a Ce(111) coating on Hf-terminated SrHfO$_{3}$(101) (orthorhombic perovskite structure) was studied in ML-r²SCAN+rVV10 with HSE06 band edges, where its electron barrier equals 1.37 eV.
Within ML-r2SCAN, amorphous Al46Ta45Hf9 oxide (remark: a learned potential made the glass) is found to have a static dielectric constant of 13.2.
Nb$_{2}$ScSb$_{3}$ [P-4m2] was studied in ML-r2SCAN, where its energy of formation equals -0.50 eV per atom.
B$_{2}$H$_{10}$C$_{2}$SeN$_{4}$O$_{8}$ [P-1] was studied in ML-r²SCAN+rVV10, where its estimated band gap equals 4.86 eV.
Within ML-r²SCAN with HSE06 band edges, Nb incorporated on the N sublattice (NbN) in CuSCN [R3m] (remark: further charges may be stable) is found to have a transition level above valence band (0/-1) of 1.88 eV.
an Os(0001) coating on TiSi-terminated Ti$_{5}$Si$_{3}$(10−11) (Mn5Si3 structure) was studied in ML-r²SCAN+rVV10 (remark: this method failed a lab check), where its work of separation equals 4.60 J/m².
Ca vacancy diffusion in Zr$_{2}$CaN [P6$_{3}$/mmc] (path: the easiest) was studied in ML-r²SCAN on a learned potential's paths, where its migration barrier equals 0.66 eV.
Within ML-BEEF-vdW, on RPBE's structures, the (101) surface of L10 MnPt is found to have an adsorption energy of O by BEEF-vdW of -0.01 eV.